These calculated values have been blurred a little, so none is exact

Substitutional S on the O sublattice next to a Ti_Hf substitution in monoclinic HfO2 [P21/c] was studied in approximate HSE06, where its +2/0 level relative to the VBM equals 1.71 eV.
Within approximate HSE06, Ge on Ga's site next to Li on Ga's site in wurtzite GaN [P63mc] is found to have a binding energy, neutral complex from neutral partners of 2.97 eV.
F substituting for C adjacent to an interstitial F atom in 4H-SiC was studied in approximate HSE06, where its energy lowering upon pairing, F_C(+2) + F_i(-1) → F_C–F_i(+1) equals 4.23 eV.
The first-neighbour pair formed by one Hf atom in place of a host Si atom and one C atom in place of a host O atom in α-quartz SiO2 was studied in approximate HSE06 (remark: C_O–Hf_Si(+2) may not be converged; C_O–Hf_Si(+1) may not be converged; the host may rearrange around C_O–Hf_Si(+1); the host may rearrange around C_O–Hf_Si(+2)), where its ε(+2/+1) − E_V equals 2.42 eV.
Within approximate HSE06, a copper interstitial in alpha-Al2O3 [R-3c] is found to have a transition level above valence band (+3/+2) of 0.44 eV.
Within approximate HSE06, substitutional P on the S sublattice paired with a vacancy on the S site in 2H-MoS2 [P63/mmc] is found to have a (0/-1) level measured from the valence band maximum of -0.12 eV.